Provenance: each value below was estimated by a machine-learned model emulating the named method, and none was calculated or measured. Some random noise has been added.

Within ML-r2SCAN, the interface segregation energy (referenced to the dopant inside the semiconductor, negative if the best interface site attracts it) for an interstitial Cu atom at the buried interface of Ti2In5-covered Si(111) (remark: an idealized interface) comes to about -1.8 eV.
The ML-r2SCAN prediction for the best-site segregation energy (interface minus semiconductor interior) of Ga on a host lattice site at the buried interface of TiAl3-covered Ge(111) (remark: an idealized interface) is about -0.78 eV.
The ML-r2SCAN segregation energy (energy change on moving the dopant from inside the semiconductor to its most stable interface site) for the WP2/Si(111) interface with a single Ni interstitial (remark: an idealized interface) is about -2.0 eV.
In the case of the Bi-on-Ge substitution placed at the ScSb-on-Ge(001) interface (remark: an idealized interface), the interfacial segregation energy (energy at the preferred interface site, taking the semiconductor interior as zero) from ML-r2SCAN is -1.77 eV.
Question: For Ge at a site normally held by Si where V2B3 meets Si(001) (remark: an idealized interface), what is the solute segregation energy (energy with the dopant at its preferred interface site less that with it in the semiconductor) in ML-r2SCAN? Answer: about 0.0 eV.
Modelling the Co/Ge(110) interface with the Mn_i defect (remark: an idealized interface) with ML-r2SCAN, one finds that the segregation energy (energy change on moving the dopant from inside the semiconductor to its most stable interface site) is about -3.01 eV.
The ML-r2SCAN number for the dopant segregation energy (positive if the dopant prefers the semiconductor interior to every interface site) of Sb substituting for Si at the plane of contact between amorphous Al0.5Ca0.5O0.91N0.23 and Si3Ge(001) (remark: an idealized interface; a learned potential made the glass) is about -0.1 eV.
Next is In substituting for Si at the interface that SiGe(001) forms with FeB4 (remark: an idealized interface), where ML-r2SCAN puts the interfacial dopant segregation energy at about -1.0 eV.
Question: For a single Zn interstitial sitting between the Hf film and the Si(110) surface (remark: an idealized interface), what is the bulk-to-interface transfer energy (dopant energy at the best interface site minus that in the semiconductor) in ML-r2SCAN? Answer: about -2.2 eV.
Applied to substitutional S at the interface that Si(111) forms with MgPd (remark: an idealized interface), ML-r2SCAN gives the interfacial segregation energy as about -1.8 eV.
ML-r2SCAN puts the segregation energy for one Li atom in an interstitial position at an interface site in the Y2C/Si(001) stack (remark: an idealized interface) at -0.4 eV.
The table lists the ML-r2SCAN interfacial segregation energy for the F_i defect at the interface between TiB2 and Si(111) (remark: an idealized interface) as about -1.4 eV.
The segregation energy (best interface site versus semiconductor bulk, negative values favour pile-up) for the Fe interstitial sitting between the Mo3Si film and the Si(111) surface (remark: an idealized interface), according to ML-r2SCAN, is -1.1 eV.
ML-r2SCAN puts the segregation energy (negative when the best interface site is more stable than a site inside the semiconductor) for Ge on a host lattice site at the Si(001) face beneath a layer of Sc3Si5 (remark: an idealized interface) at about -0.4 eV.
